Values estimated by a neural network (not first-principles results)

[ML-HSE06] As₁₂Te₂₁Se₂₁S₄₆ glass (remark: a learned potential made the glass): estimated bandgap without tail states = 1.91 eV
[ML-r²SCAN] PdAu₆Zn₂ (space group C2/m, #12): estimated E_g = 0.00 eV